- GaN2VY2 (P63/mmc, No. 194), (11-20) facet: ML-DFT (r2SCAN) surface energy 1.31 J/m²
- Sc3NiN (Pm-3m): ML-DFT (r2SCAN) mean linear thermal expansion at 300 K 9.6 ppm/K
- ordered Hg0.75Mg0.25S (I-42m, No. 121): ML-HSE06 with spin-orbit coupling where it matters, averaged at 300 K, over all directions mean hole mass in HSE06 0.95 mₑ
- melt-quenched amorphous arsenic-tellurium-selenium (38 at.% As, 7 at.% Te and 55 at.% Se): ML-r²SCAN+D3 (remark: a learned potential made the glass) formation energy -0.01 eV/atom
- Pm-3m ZrRu(100) on Fm-3m PbS(100): ML-r²SCAN+rVV10 with HSE06 band edges (remark: this method failed a lab check) electron barrier 0.07 eV
- YCu5/InGaAs2(001): ML-r²SCAN with HSE06 band edges (remark: this method failed a lab check) electron barrier -0.30 eV
- Fm-3m ScAs(100) on Fm-3m Rb2S(110), fit 2: ML-r²SCAN+rVV10 with HSE06 band edges (remark: this method failed a lab check) electron barrier 0.90 eV
- amorphous SiO2/HfO2 with an oxide layer of 50% Ba and 50% La: ML-DFT (r2SCAN) (remark: a learned potential made the glass; this method failed a lab check; the HfO2 is largely crystalline) threshold shift -1.063 V
- 1L GaTe in contact with Sc(10-10): ML-r²SCAN+rVV10 unrelaxed work of separation 4.79 J/m²
- CuMnO5Y2 (Pmn21, No. 31): ML-r²SCAN+U (remark: without LO-TO splitting) top optical phonon 631 cm⁻¹
- 1L WSSe (Se side down) in contact with PtTe: ML-r²SCAN+rVV10 unrelaxed work of separation 0.33 J/m²
- Sc2Fe3Ge2BPd (F-43m), (311) surface: ML-BEEF-vdW, on RPBE's structures adsorption energy of H by BEEF-vdW -0.72 eV
- Lu4InTe3 (I4/mmm), (001) surface: an ML model of the study of adsorption in HSE06+D4 (starting from r²SCAN's structures) adsorption energy of OH by HSE06+D4 -1.58 eV
- Cr4Ir5 (R3m, No. 160), (11-26) facet: ML-RPBE adsorption energy of H by RPBE -0.59 eV
- I2P2S7 (P21/c, No. 14): ML-r²SCAN+rVV10 shear modulus 6.2 GPa
- Pnma SrY2O4(001) on R-3m LaCuO2(01-12): ML-r²SCAN+rVV10 with HSE06 band edges valence offset (film less substrate) -1.06 eV
- film of Nb(110) on PbO(001): ML-r²SCAN+rVV10 with HSE06 band edges electron barrier 0.52 eV
- HfIn3Zr2 (Cmmm, No. 65): ML-DFT (r2SCAN) shear modulus 58 GPa
- film of Pd(001) on Cu2O(111): ML-r²SCAN+rVV10 with HSE06 band edges electron barrier 1.16 eV
- CoNaNi2O4 (Cmmm, No. 65), (021) facet: ML-RPBE adsorption energy of H2O by RPBE -0.50 eV
- B16Ga3Hf2Ti3 (Cmm2, No. 35), B_Hf–Hf_B double antisite, charge: 0: ML-DFT (r2SCAN) energy to exchange two nearby atoms 5.86 eV
- Mg4MnS4Se (I-4, No. 82), (101) facet, from the bulk band edges: ML-hybrid DFT (HSE06) ionization potential 6.76 eV
- film of Cd(0001) on CeO2(111): ML-r²SCAN+rVV10 (remark: this method failed a lab check) work of separation 0.78 J/m²
- P4RuW3 (P4132, No. 213): ML-DFT (r2SCAN) plasma frequency 2.16 eV
- amorphous SiO2/HfO2 with an oxide layer of 75% Lu and 25% In: ML-DFT (r2SCAN) (remark: a learned potential made the glass; this method failed a lab check; the HfO2 is largely crystalline) threshold shift -0.193 V
- BiCa3Sb (Pmmn, No. 59): ML-hybrid DFT (HSE06) predicted band gap 1.03 eV
- PbTiO3/LaAlO3 heterojunction (substrate: LaGa0.25Sc0.75O3(001)): an ML model of a dielectric-dependent hybrid+SOC (remark: this method failed a lab check) hole barrier from the first layer into the second 1.03 eV
- Cu29S17Te3 (Amm2, No. 38): ML-DFT (r2SCAN) plasma frequency 1.57 eV
- CCa3O (Pm-3m, No. 221), diffusion of interstitial O, ion charge: -2, path: the easiest: ML-r²SCAN on a learned potential's paths migration barrier 0.78 eV
- AlCa2Sn3 (Cm, No. 8): ML-DFT (r2SCAN) plasma frequency 3.60 eV
- ordered Mg0.25Zn0.75Se (P-43m, No. 215), point defect Br_{Se}, in the growth that favours it most: ML-r²SCAN with HSE06 band edges (remark: further charges may be stable) formation energy with Fermi level in mid gap 0.12 eV
- CaZnF4(001)/rhombohedral Al2O3(01-12) heterostructure: ML-r²SCAN+rVV10 with HSE06 band edges valence offset (film less substrate) -2.13 eV